ML estimates for known or invented materials (not simulated directly):

We ran ML-DFT-r2SCAN on amorphous lanthanum aluminum silicon oxide (La0.68Al0.22Si0.1O1.55) (remark: a learned potential made the glass) and found that its estimated bandgap with tail states is 4.08 eV.

When AgPd3Sr2 (R-3m, rhombohedral) is calculated with ML-DFT-r2SCAN, the shear modulus is 30.5 GPa.

When BaLaIrH6Te (P2/m) is calculated with ML-DFT-r2SCAN, the directionally averaged lattice thermal conductivity κ_l at 300 K for a monoisotopic composition (Peierls–Boltzmann equation, r2SCAN) is 3.17 W m-1 K-1.

When amorphous calcium yttrium silicon oxide (Ca0.42Y0.33Si0.25O1.415) is calculated with ML-DFT-r2SCAN (remark: a learned potential made the glass), the formation energy per atom (ΔE_f) is -3.37 eV/atom.

We ran ML-HSE06+SOC on In0.6875Al0.3125As/Cd0.1875Mg0.8125S0.125Se0.875 on InAs0.375P0.625(001) (remark: this method failed a lab check) and found that its valence band offset ΔE_v (positive if lower in Cd0.1875Mg0.8125S0.125Se0.875) is 1.48 eV.

We ran ML-DFT-r2SCAN on a Zn4Cu2Ba9O14(100) slab (C2/m, monoclinic) (from the bulk band edges) and found that its ionization potential is 2.97 eV.

We ran ML-r2SCAN, quasi-harmonic to first order on MoZr2C3 (C2/m, monoclinic) and found that its α_V/3 at 300 K (r2SCAN) is 6.5 ppm/K.

We ran ML-DFT-r2SCAN on the VH2/InGaP2 (110) interface and found that its interface energy per unit area is 1.04 J/m2.

We ran ML-r2SCAN+rVV10 on amorphous silicon indium oxide (Si0.81In0.19O1.905) (remark: a learned potential made the glass) and found that its density is 2.96 g cm⁻³.

When ZrZn2 on Si(110) is calculated with ML-r2SCAN with HSE06 band edges (remark: this method failed a lab check), the E_c − E_F at the interface is 0.32 eV.

When a-ITZO (Zn:Sn:In = 66:24:10) is calculated with ML-r2SCAN+rVV10 (remark: a learned potential made the glass), the formation energy per atom (E_form) is -1.64 eV/atom.

We ran ML-DFT-r2SCAN on an AgSrTeF(001) slab (P4/nmm, tetragonal) and found that its surface energy γ is 0.58 J/m2.

We ran ML-r2SCAN+rVV10 on YLaRb2Te4 (P2/m, monoclinic) and found that its hole effective mass m_h* is 0.66 mₑ.

When HgIn5SbSe4 (I4/mcm, tetragonal) is calculated with ML-r2SCAN+rVV10, the formation energy is -0.40 eV/atom.

We ran ML-r2SCAN+rVV10 on amorphous aluminum magnesium phosphorus oxide (Al0.84Mg0.1P0.06O1.51) (remark: a learned potential made the glass) and found that its Young's modulus (Y) is 145 GPa.

When Ba2As2Te5 (P21, monoclinic) is calculated with ML-r2SCAN+rVV10, the estimated E_gap is 0.58 eV.